Learned estimates of DFT results

C28H34 (P-1) by ML-r²SCAN+rVV10 => m_e* 4 m_e
As in Cu at 600 K by ML-DFT (r2SCAN) => segregation free energy at grain boundaries (ΔF_seg) -0.6 eV
CsLaZn2Cl8 (R-3) by ML-r²SCAN+rVV10 => m_e* 33 m_e
CsK5F6 (C2/m), F monovacancy by ML-r²SCAN with HSE06 band edges (remark: further charges may be stable) => ε(0/1-) − E_v 7.8 eV
La3TlC (Pm-3m), La migration by the vacancy mechanism, path: the easiest by ML-r²SCAN on a learned potential's paths => migration barrier E_m 0.8 eV
C2H7N3S (P2_1/c), C-site Al, under the most favorable growth conditions for the defect by ML-r²SCAN with HSE06 band edges (remark: further charges may be stable) => defect formation energy E^f for a mid-gap Fermi level 3.0 eV
BeAl8Ge3Te3O4 (P-1) by ML-DFT (r2SCAN) => static dielectric constant 11
LiSrBiMoO6 (P21/m) by ML-DFT (r2SCAN) => m_e* 2.5 m_e
LiIn(CO3)2 (R-3) by ML-hybrid DFT (HSE06) => electronic dielectric constant 2.8
amorphous W80Ta20 by ML-DFT (r2SCAN) (remark: a learned potential made the glass) => per-atom formation energy 0.3 eV per atom
NaScMg2Au2 (0001) surface (P-6m2) by ML-r²SCAN+rVV10 => work function φ 2.2 eV
Li9Tl4Ni12Po10Ir3 (P3m1) by ML-r²SCAN+rVV10 => modulus of rigidity 27 GPa
monolayer InSe on NbN(100) by ML-r²SCAN+rVV10 with HSE06 band edges (remark: this method failed a lab check) => electron Schottky barrier 0.3 eV
BeCd7Te16 (P-1) by ML-r²SCAN+rVV10 => mean κ_lat at 300 K with no phonon–isotope scattering (r2SCAN phonon BTE) 0.7 W/(m·K)
glassy Al–Si–Ta–O (19.1 at.% Al, 9.6 at.% Si, 6.7 at.% Ta and 64.6 at.% O) by an ML model of a learned potential => density ρ 3.7 g/cm^3
BaS2O7 (P-1), S self-interstitial by ML-r²SCAN with HSE06 band edges (remark: further charges may be stable) => ε(1+/0) − E_v 2.8 eV
NiAl(110)–single-layer WSe2 interface by ML-r²SCAN+rVV10 => work of separation without relaxation 0.6 J/m²
BaSrRh2Sb2 (P4mm) by ML-DFT (r2SCAN) => free-carrier plasma frequency 2.7 eV
Sr2SSe (I-42d), (110) surface, from the bulk band edges by ML-hybrid DFT (HSE06) => E_vac − E_VBM 5.2 eV
BiPSe (P2_1) by ML-r²SCAN+rVV10 => modulus of rigidity 17 GPa
IrS2 bilayer (space group No. 160) by ML-r²SCAN+rVV10 (remark: this method failed a lab check) => ideal work of separation 0.56 J/m²
ScCuO2 (100) surface (C2/m), from the bulk band edges by ML-hybrid DFT (HSE06) => E_vac − E_VBM 5.6 eV
P4/mbm Ta3B2(100) on R-3 Pd20Te7(11-20) by ML-r²SCAN+rVV10 (remark: this method failed a lab check) => work of separation W_sep 4.3 J/m²
Dy2PbSb (I4_1/amd), neutral Sb monovacancy, Sb-rich by ML-r²SCAN+rVV10 => formation enthalpy 3.7 eV
CaInAu2Ga4 (100) surface (Amm2) by ML-DFT (r2SCAN) => work function φ 4.1 eV
LaMn4Bi3Pt4O24 (P21) by ML-DFT (r2SCAN) (remark: without LO-TO splitting) => maximum zone-center phonon frequency (no LO-TO splitting) 721 cm^-1
amorphous As16Ga14Si50S20 by ML-r²SCAN+D3 (remark: a learned potential made the glass) => ΔE_form -0.3 eV per atom
BaMoO3(SeO3) (P21/c), La on Ba's site by ML-hybrid DFT (HSE06) (remark: further charges may be stable) => ε(1+/0) − E_v 3.4 eV
Sn6Te5Se (P-3m1) by ML-r²SCAN+rVV10 => bulk modulus B 47 GPa
Zn0.75Cd0.25S0.0625Te0.9375/Cd0.5Mg0.5Se on InP(001) by ML-HSE06+SOC (remark: this method failed a lab check) => valence band offset of Zn0.75Cd0.25S0.0625Te0.9375 with respect to Cd0.5Mg0.5Se 1.4 eV
Ir2In2B (Immm) by ML-DFT (r2SCAN) => free-carrier plasma frequency 5.6 eV
InS(010) [Pnnm]/CuAlS2(110) [I-42d] by ML-r²SCAN+rVV10 with HSE06 band edges => valence band offset of InS with respect to CuAlS2 -0.1 eV